compound	space group	theory	K0 [GPa]
orthorhombic BaAg2GeSe4	I222, no. 23	ML-r²SCAN+rVV10	40.1
orthorhombic C2H6MgO6 (magnesium formate dihydrate)	Pbca, no. 61	ML-r²SCAN+rVV10	31.0